Estimated by a model fitted to DFT

We ran ML-estimated DFT-HSE06 on a lutetium–nitrogen defect pair (Lu_Hf–N_i) in baddeleyite-type HfO2 and found that its binding energy Eb (Lu_Hf (q = -1) + N_i (q = +3) -> (Lu_Hf–N_i) (q = +2), positive means attraction) is 1.11 eV.